Estimated by a model fitted to DFT

β-Ga2O3 (C2/m), complex of an extra Ga atom between lattice sites and an extra Ga atom between lattice sites at nearest-neighbour separation by estimated HSE06 (remark: shallow levels aren't counted) → thermodynamic charge transition level (+4/+2) from the valence band 3.08 eV
theta-Al2O3, Ga_Al-Zr_Al complex by ML-HSE06 → binding energy of the 0 complex 0.06 eV
SiC (P63mc), vacancy-mediated Sr diffusion, 4H, on Si's site, paired with a vacancy of Si, charge -4 by estimated r2SCAN → kinetic barrier to long-range diffusion 3.87 eV
diamond cubic Si (Fd-3m), nearest-neighbor pair of a Na_i interstitial and a K_i interstitial by estimated HSE06 (remark: shallow levels aren't counted) → +2/+1 transition level relative to the CBM (downward) 0.02 eV